Learned estimates of DFT results for materials that may not exist (not first-principles results).

- amorphous Al0.6Si0.4O1.7 on InGaAs2: ML-r²SCAN with hybrid band edges, after melting in r²SCAN (remark: this method failed a lab check) electron barrier height 3.91 eV
- Co(0001) [P63/mmc] contact to RbNdSe2(0001) [R-3m]: ML-r²SCAN+rVV10 with HSE06 band edges (remark: this method failed a lab check; 4f levels left out) n-type barrier height 2.45 eV